# ML estimates

With ML-DFT-r2SCAN, we obtain for amorphous Si20Ca37Mg43 alloy (remark: a learned potential made the glass) a density of 2.0 g/cm3. With ML-DFT-r2SCAN, we obtain for MgBi4O7 (space group Pmn21, no. 31) an electronic dielectric constant of 5.1. Calculations on Hf5Ge2S3 (space group C2/m, no. 12) with ML-DFT-PBEsol yield an intrinsic resistivity at 300 K of 36 μΩ cm. With ML-r2SCAN+rVV10, we obtain for a-Al0.81Y0.11La0.08O0.75N0.5 (remark: a learned potential made the glass) an energy of formation ΔE_f of -2.5 eV per atom.